melt-quenched amorphous Bi0.1Ge0.17As0.73 | ML-r²SCAN with HSE06's shift (remark: a learned potential made the glass; this method failed a lab check) | predicted E_g (Tauc) 0.8 eV